# Properties predicted by machine learning for materials that may not exist

* TlNa₂BO₃ [Pmmn]: ML-r2SCAN refraction index 1.84
* Sc₃NF₆ [Pbcm]: ML-r2SCAN refraction index 1.78
* Be₂CdCoSe₄ [P4̄3m]: ML-r2SCAN refraction index 2.57
* Pb₄TiO₆ [Cc]: ML-r2SCAN refraction index 2.27
* K3BiS3 [P-31m]: ML-r²SCAN, of the electrons alone, at long wavelengths refraction index 2.03
* Ba₂LaSbO₆ [Fm3̄m]: ML-r²SCANh, of the electrons alone, at long wavelengths refraction index 1.96
* NaO₂ [Pbca]: ML-HSE06 refraction index 1.528
* AgScO₂ [I4₁/amd]: ML-r2SCAN refraction index 2.36